Values estimated by a neural network for known or invented materials (not first-principles results).

Calculations on Al2SeS2 [Cc] with ML-r2SCAN+rVV10 yield a B0 of 38.3 GPa. With ML-r2SCAN, we obtain for Ba4Sn [P4/nbm] a B0 of 13.1 GPa. Calculations on Cd2Pa2GeTe3Se2 [R3m] with ML-r2SCAN yield a B0 of 41.7 GPa. Calculations on NiIn3 [R-3m] with ML-r2SCAN yield a B0 of 73 GPa.